Surrogate-model predictions

Calculations on Cmce cobalt digermanide (110) grown on P63/mmc dysprosium(0001) with estimated r²SCAN+rVV10 yield a work of separation W_sep of 3.42 J/m^2.
With estimated r²SCAN+rVV10, we obtain for F-43m titanium nickel tin (110) grown on Pbam red lead (110) a work of separation W_sep of 1.95 J/m^2.
Calculations on I4/mmm hafnium dihydride (101) grown on Fm-3m lithium chloride (100) with estimated r²SCAN+rVV10 (remark: this method failed a lab check: work of separation) yield a work of separation W_sep of 0.33 J/m^2.
Calculations on Cmcm tin selenide (010) grown on Cmcm indium(I) iodide (010) with estimated r²SCAN+rVV10 yield a work of separation W_sep of 0.4 J/m^2.
Calculations on Cmcm Pd3S(111) grown on P-6m2 niobium nitride (10-11) with estimated r²SCAN+rVV10 yield a work of separation W_sep of 3.66 J/m^2.
With estimated r²SCAN+rVV10, we obtain for P4/nmm PbClF(001) on Pa-3 RuS2(100) a work of separation W_sep of 0.82 J/m^2.
With estimated r²SCAN+rVV10, we obtain for Pm-3n tungsten(100) grown on I4/mcm diiron boride (001) a work of separation W_sep of 6.15 J/m^2.
With estimated r²SCAN+rVV10, we obtain for P2/c yttrium tantalate (001) grown on Pbcn bismuth vanadate (010) a work of separation W_sep of 1.75 J/m^2.